crystal & symmetry & method & estimated bandgap [eV] \\
\hline
WO3(N2O4) & P1 & ML-r²SCAN+rVV10 & 1.58 \\
Sr2Ag2O3 & C2/m & ML-DFT (r2SCAN) & 1.77 \\